HfNiBC (P4/nmm) was studied in ML-r²SCAN, quasi-harmonic to first order, where its mean linear thermal expansion at 300 K by r2SCAN equals 7.1 10⁻⁶/K.
HoNi4B (P6/mmm) was studied in ML-r2SCAN, where its mean linear thermal expansion at 300 K equals 10.0 ppm/K.
Within ML-r2SCAN, BeSiN2 (Pna2_1) is found to have a mean linear thermal expansion at 300 K of 3.4 ppm/K.
Within ML-r²SCAN+rVV10, Al2Se5 (I4/m) is found to have a mean linear thermal expansion at 300 K of 13.9 ppm/K.
Pm2Ag (P4/mmm) was studied in ML-r²SCAN, quasi-harmonic to first order, where its mean linear thermal expansion at 300 K by r2SCAN equals 11.3 10⁻⁶/K.
Al5Ga15Si12N4 (P63/mmc) was studied in ML-r2SCAN, where its mean linear thermal expansion at 300 K equals 7.6 ppm/K.
Within ML-r²SCAN+U, Hf2Co2NiP2O12 (Cmcm) is found to have a mean linear thermal expansion at 300 K of 4.8 ppm/K.
In4Rh2O9 (P-3c1) was studied in ML-r²SCAN+U, where its mean linear thermal expansion at 300 K equals 5.8 ppm/K.
Within ML-r²SCAN, quasi-harmonic to first order, Sm5Ge10Ir3Pd2 (Immm) is found to have a mean linear thermal expansion at 300 K by r2SCAN of 10.4 10⁻⁶/K.
Within ML-r²SCAN, quasi-harmonic to first order, SrMn2P2 (P-3m1) is found to have a mean linear thermal expansion at 300 K by r2SCAN of 11.8 10⁻⁶/K.
Within ML-r²SCAN, quasi-harmonic to first order, YAl2 (Fd-3m) is found to have a mean linear thermal expansion at 300 K by r2SCAN of 10.7 10⁻⁶/K.
Within ML-r2SCAN, Pd3Se (P-42m) is found to have a mean linear thermal expansion at 300 K of 13.4 ppm/K.